{"compound": "Mn2HfSe4", "space_group": "C2/c", "system": "native Se interstitial, in the growth that favours it most", "method": "ML-r2SCAN with HSE06 band edges", "remark": "further charges may be stable", "midgap formation energy [eV]": 1.7}
{"compound": "a-Al2O3/crystalline Hf3MoN4 interface, interfacial oxygen 2 nm⁻²", "method": "ML-r²SCAN", "remark": "a learned potential made the glass; this method failed a lab check", "effective gate work function φm,eff [eV]": 3.9}
{"compound": "Ag3NbSe4", "space_group": "P-43m", "method": "ML-r²SCAN", "low-frequency dielectric constant": 5.7}
{"compound": "Y2Ni", "space_group": "Pnma", "method": "ML-r²SCAN", "ΔHf [eV per atom]": -0.2}
{"compound": "Immm K2PtS2(011) on Cmcm CaPtO3(010)", "method": "ML-r2SCAN+rVV10 with HSE06 band edges", "valence-band offset (K2PtS2 minus CaPtO3) [eV]": 0.5}
{"compound": "SrO(100)/LiF(100)", "method": "ML-r2SCAN+rVV10", "remark": "this method failed a lab check", "work of separation W_sep [J/m^2]": 0.4}
{"compound": "LiCd2InTe4", "space_group": "I-42m", "method": "ML-r²SCAN", "low-frequency dielectric constant": 10}
{"compound": "Zr2MnPbGeC", "space_group": "R3m", "system": "(0001) surface", "method": "ML-RPBE", "O adsorption energy (RPBE) [eV]": -0.6}
{"compound": "Cs2O", "space_group": "I41/amd", "method": "ML-r²SCAN", "electronic dielectric constant": 3.8}
{"compound": "MgSeO3", "space_group": "Pnma", "system": "substitutional Al impurity at the Mg site", "method": "ML-HSE", "remark": "further charges may be stable", "E(+/0) - E_VBM [eV]": 3.5}
{"compound": "Fm-3m BaF2(110) on I-4 Cu2ZnSnS4(100)", "method": "ML-r2SCAN+rVV10 with HSE06 band edges", "valence-band offset (BaF2 minus Cu2ZnSnS4) [eV]": -2.4}
{"compound": "MgZrRh", "space_group": "Pnma", "method": "ML-r²SCAN", "plasma energy [eV]": 3.3}
{"compound": "YNb2Pd9", "space_group": "I4/mmm", "method": "ML-r²SCAN", "plasma energy [eV]": 3.5}
{"compound": "RbSnAuBi", "space_group": "Pbcm", "method": "ML-HSE", "estimated VBM–CBM gap [eV]": 0.0}
{"compound": "Mn2PtSi", "space_group": "P4/nmm", "method": "ML-r2SCAN, quasi-harmonic to first order", "average linear CTE at 300 K (r2SCAN) [×10⁻⁶ K⁻¹]": 14}
{"compound": "NaFeF4", "space_group": "Cmcm", "method": "ML-r2SCAN+U", "G [GPa]": 29}
{"compound": "amorphous Zr85Zn15 oxide", "method": "ML-r2SCAN+rVV10", "remark": "a learned potential made the glass", "E [GPa]": 135}
{"compound": "NbRuSb(100)/Ge(110), coincidence cell 2", "method": "ML-r2SCAN+rVV10", "remark": "this method failed a lab check", "work of separation W_sep [J/m^2]": 2.3}
{"compound": "CaAg3Ta11O30", "space_group": "R3", "system": "neutral Ca vacancy, Ca-rich", "method": "ML-r²SCAN", "E_form [eV]": 9.0}
{"compound": "C2O3F6", "space_group": "P-1", "system": "(2-10) surface", "method": "ML-r2SCAN+rVV10", "ionization potential (IP) [eV]": 9.3}
{"compound": "MgB2Ca", "space_group": "Cmcm", "system": "(112) surface", "method": "ML-r²SCAN", "WF [eV]": 3.0}
{"compound": "Rb2NaBiCl6 (110)", "space_group": "Fm-3m", "method": "ML-r2SCAN+rVV10", "ionization potential (IP) [eV]": 6.8}
{"compound": "CdPtWO6", "space_group": "P-31c", "method": "ML-r2SCAN+rVV10", "ΔHf [eV per atom]": -1.6}
{"compound": "NbCuAu3As3", "space_group": "Cm", "method": "ML-r2SCAN+rVV10", "ΔHf [eV per atom]": -0.1}